## Ba3BiTe (space group P21/m)
ML-r²SCAN+rVV10 results
bulk modulus B_0: 21.9 GPa

## CuCa12Sr3 (space group P4/mmm, no. 123)
ML-r2SCAN results
heat of formation: 0.04 eV atom⁻¹

## hexagonal Co(10-10) deposited on Ge2Sb2Te5(0001)
ML-r²SCAN+rVV10 with HSE06 band edges results
remark: this method failed a lab check
electron Schottky barrier: 0.04 eV

## Tl3TaO4 (space group Imm2)
ML-r²SCANh results
static dielectric constant κ: 14.0